Values estimated by a neural network for real and hypothetical materials:

[ML-r2SCAN+rVV10 with HSE06 band edges] film of orthorhombic Ba2In2O5 (100) on hexagonal CuScO2 (11-20): valence band offset ΔEv (positive if lower in CuScO2) = 0.08 eV
[ML-r2SCAN+rVV10 with HSE06 band edges] film of pyrochlore-type La2Zr2O7 (110) on cubic Rb2Se (111): valence band offset ΔEv (positive if lower in Rb2Se) = -2.04 eV